Estimated by a model fitted to DFT

ML-estimated HSE06 predicts that the 1NN complex of the La_Hf substitutional defect with substitutional Ni on the Hf site in monoclinic HfO2 has an energy released by the reaction La_Hf(-1) + Ni_Hf(-1) → La_Hf–Ni_Hf(-2) of 0.37 eV. ML-estimated HSE06 predicts that a single Ni interstitial immediately neighbouring substitutional F on the O site in monoclinic ZrO2 has a binding energy (positive if they attract) (F_O(0) + Ni_i(-1) → F_O–Ni_i(-1)) of 0.65 eV.